# Surrogate-model predictions (not first-principles results)

crystal; theory; remark; electron barrier [eV]
ZrN on a ZnSe(110) substrate; ML-r2SCAN with HSE06 band edges; this method failed a lab check; 0.78
Sc2Pt on a 3C-SiC(001) substrate; ML-r2SCAN with HSE06 band edges; this method failed a lab check; 0.29
ZrGa2 on AlN(0001); ML-r2SCAN with HSE06 band edges; this method failed a lab check; 2.52
NiGe on GaN(000-1); ML-r2SCAN with HSE06 band edges; this method failed a lab check; 0.79
Zr2Ga on InP(001); ML-r2SCAN with HSE06 band edges; this method failed a lab check; 0.29
AuCu3 on a Ge(110) substrate; ML-r2SCAN with HSE06 band edges; this method failed a lab check; 0.59
Ta2AlC on a SiGe(110) substrate; ML-r2SCAN with HSE06 band edges; this method failed a lab check; 0.46
BaSi on a SiGe(110) substrate; ML-r2SCAN with HSE06 band edges; this method failed a lab check; 0.73